Surrogate-model predictions

surrogate HSE06 run on polar orthorhombic HfO2, La on the Hf sublattice as a nearest neighbour of As occupying one Hf site (remark: shallow levels aren't counted) finished: ε(0/-2) above the valence band maximum = 3.58 eV
estimated HSE06 run on Al2O3, Fe_Al bound to a nearest-neighbour Al vacancy with charge -2, corundum finished: long-range migration barrier = 2.43 eV
ML-predicted HSE06 run on 4H-SiC, nearest-neighbor pair of S on the C site and substitutional Ag on the C sublattice (remark: shallow levels aren't counted) finished: ε(+1/0) referenced to the valence band edge = 1.51 eV
ML-estimated HSE06 run on monoclinic ZrO2 (P21/c), Sr-on-Zr substitution and the Si-on-O substitution on neighbouring sites (remark: shallow levels aren't counted) finished: ε(-3/-4) above the valence band maximum = 4.09 eV